Estimates, from a fitted model

For each compound: ML-estimated band gap [eV]; ML-estimated bulk modulus B [GPa]
Tl2Cu1.5Ag0.5SnS4 1.4, 35.5
Ba4Ge3Se9I2 2.0, 27.3
SnH5CI2.35Br0.65N2 1.7, 10.2
Sb0.3Bi0.7SeCl 1.6, 28.8
Rb2SiB4O9 6.9, 52
HCd(BO2)3 4.8, 67
CdAsSe3 1.8, 34.7
Ba2Si3Pd 0.41, 52
Li1.56Ni0.4Ti7.6O16 2.7, 148
K3Nb2Ag3Se8 (space group C2/c) 1.8, 18.6
Y(AgTe)3 0.63, 44.5
Ta2PtSe2S4 0.73, 55
Mn0.17ZrSe1.9S0.1 0.72, 47.4
Na0.2Rb0.8InTe2 1.7, 17.9
AgYSnS4 1.6, 64
CoCd2C6N6 5.1, 26.9
AgHg1.8Cd0.2InSe4 (space group I-42m, #121) 0.51, 47.8
LiSrP (space group F-43m, #216) 2.1, 46.4
Cd0.2In2.4Ag0.4Se1.6Te2.4 0.9, 30.7
Ta0.75In4.25Se6 1.0, 33.9
RbPb0.2Sn0.8I3 1.3, 13.9
Ba2LuSbO6 4.3, 155
Cu6.8Cd1.2SiSe6 1.4, 70
Cs3SmCl6 6.2, 15.3